{"compound": "Na2ZnGeO4", "space_group": "Pna21", "method": "ML-DFT-r2SCAN", "maximum phonon gap [cm⁻¹]": 183}
{"compound": "AlBe2CuS4", "space_group": "I-4", "method": "ML-DFT-r2SCAN", "highest shear-mode piezoelectric charge coefficient [pC/N]": 1.7}